Estimates from a network trained on simulations for known or invented materials (not calculations):

ML-HSE06 hybrid DFT gives Ra on O's site in CsKRa6Ta2O12 in R-3c (remark: further charges may be stable) a transition level above valence band (+1/0) of 3.67 eV. ML-r2SCAN with HSE06 band edges predicts that HfH2 on diamond(110) (remark: this method failed a lab check) has an electron barrier of 4.42 eV. ML-HSE06 + SOC gives GaSb/AlGaSb (Al content 75%), (001) orientation, at the in-plane lattice constant of In₀.₃₇₅Al₀.₆₂₅As (remark: this method failed a lab check) an electron barrier from the first layer into the second of -0.11 eV. ML-r2SCAN meta-GGA predicts that amorphous Si48Y32Ni20 oxide (remark: a learned potential made the glass) has a static dielectric constant of 9.7. ML-r2SCAN and r2SCAN+rVV10 predicts that ZnInGaSe4 in I-4 has a static dielectric constant of 9.9. ML-r2SCAN meta-GGA gives a (112̄1)-oriented surface of SrCu₃Ga₂ in P6/mmm a work function of 3.44 eV. ML-r2SCAN meta-GGA gives a (201)-oriented surface of NpTaO₄ in C2/m an ionization potential of 3.78 eV. ML-r2SCAN meta-GGA predicts that amorphous Ge46Se31Te23 (remark: a learned potential made the glass) has a static dielectric constant of 24.3. ML-HSE06 + SOC gives In₀.₄₃₇₅Al₀.₄₃₇₅Ga₀.₁₂₅Sb/GaSb, (001) orientation, at the in-plane lattice constant of In₀.₈₁₂₅Al₀.₁₈₇₅P (remark: this method failed a lab check) a hole barrier from the first layer into the second of -0.05 eV. ML-r2SCAN+rVV10 with HSE06 band edges gives a substitutional oxygen impurity at the arsenic site (O_As) in In₈As₇P in F4̄3m (remark: further charges may be stable) a transition level above valence band (+1/0) of 0.51 eV. ML-rev-vdW-DF2 predicts that LiTeS₂ in P6₃/mmc has a formation energy of -0.45 eV/atom. ML-HSE06 + SOC gives In₀.₃₇₅Ga₀.₆₂₅As₀.₆₈₇₅Sb₀.₃₁₂₅/AlGaSb (Al content 43.75%), (001) orientation, at the in-plane lattice constant of InP (remark: this method failed a lab check) a hole barrier from the first layer into the second of -0.30 eV. an ML model of a dielectric-dependent hybrid + SOC predicts that β-Al₀.₅In₀.₅GaO₃/β-(Al₀.₇₅In₀.₂₅)₂O₃, (2̄01) orientation, at the in-plane lattice constant of β-Ga₂O₃ (remark: this method failed a lab check) has an electron barrier from the first layer into the second of 0.90 eV. ML-r2SCAN meta-GGA predicts that ThPtB in P4̄m2 has a resistivity at 300 K of 40.6 μΩ cm. ML-r2SCAN+rVV10 gives SrTiO₃(110) on top of BaZnOS(010) (remark: this method failed a lab check) a work of separation of 0.76 J/m². ML-r2SCAN meta-GGA predicts that PrAu₃S₆ in P2₁/m has a hole mass of 1.14 m_e.